Approximate values from a learned model for possibly hypothetical materials

ML-r²SCAN run on Nd2IrAg (space group Fm-3m), (110) surface finished: work function Φ = 3.1 eV
ML-r2SCAN+U run on K₃RbV₄O₁₄ (space group P-1) finished: K_0 = 26 GPa
ML-HSE06+SOC run on Al0.9375Ga0.0625As0.625P0.375/In0.125Ga0.875As0.25P0.75 on InP(001) (remark: this method failed a lab check) finished: valence band offset of the first layer with respect to the second layer = -0.4 eV
ML-r2SCAN+rVV10 run on Fm-3m CdF2(110) on Cmc21 Si2N2O(110) (remark: this method failed a lab check) finished: work of separation (WoS) = 2.0 J/m^2
ML-r2SCAN with HSE06's shift run on amorphous Co45La28Au27 oxide (remark: a learned potential made the glass; this method failed a lab check) finished: estimated optical band gap (Tauc) = 3.5 eV
ML-r²SCAN run on Sr₂PdPtY₆ (space group R-3m) finished: ħω_p = 1.8 eV
ML-r²SCAN run on YMoN₃ (space group Cmcm) finished: static dielectric constant κ = 21
ML-r²SCAN run on Tl₅ZnTePS₆ (space group P2₁), Tl–Zn antisite pair, charge: 0 finished: formation energy of a close antisite pair = 0.8 eV
ML-r²SCAN run on In₃Se₂ (space group R-3m) finished: ħω_p = 3.7 eV
ML-r²SCAN run on SrNd₂O₄ (space group Pnma), (001) surface plane (remark: 4f levels left out) finished: E_vac − E_VBM = 5.4 eV
ML-r2SCAN+rVV10 with HSE06 band edges run on Al3Sc(111) on Sr2TiO4(001) (K2NiF4 structure) finished: electron injection barrier = -0.1 eV
ML-r²SCAN run on Hg₂RhNi₅ (space group Pbam) finished: ħω_p = 4.3 eV